Wherever a method is named below, the value is a machine-learned estimate of what it would give, not a calculation or measurement. Some random noise has been added.

The ML-estimated r2SCAN result for the work of separation of the Nb(110)/HfSiO4(101) (zircon structure) interface with B at a dose of 1.2e15 cm^-2 (remark: not checked against measurements) is 1.1 J/m2.
The ML-estimated HSE06 value of the pair binding energy (neutral charge states, negative if unbound) for a complex of Cu at an interstitial site and interstitial vanadium at nearest-neighbour separation in zinc-blende GaAs is 0.6 eV.
The interfacial work of separation for the CoAl(110)/TiO2(101) (rutile structure) interface after the addition of H at 1/3 monolayer coverage (remark: this method failed a lab check: a work of adhesion's change between two substrates), according to ML-estimated r2SCAN+rVV10, is about 1.0 J/m².
Checked the ML-estimated r2SCAN interface segregation energy (lowest-energy interface site minus semiconductor bulk site) for N on a host lattice site at the interface of Ti3Sb (relaxed from COD 1531827) on SiGe(001) (remark: an idealized interface) and got about -3.7 eV.
